Machine-learning estimates, not calculations

compound  method  work of separation (WoS) [J/m2]
Fm-3m Ir(100) on Pm-3m NbRh3(111)  surrogate r²SCAN+rVV10  5.59
CuAu(101) [P4/mmm] on top of Pd₄S(100) [P4̄2₁c]  surrogate r²SCAN+rVV10  2.91